Neural-network predictions for possibly hypothetical materials (not first-principles results):

[ML-r2SCAN meta-GGA] Ba3Pd20O40 (Cm): formation energy = -0.78 eV per atom
[ML-r2SCAN meta-GGA] LiBa2N (P4/nmm): formation energy = -0.48 eV per atom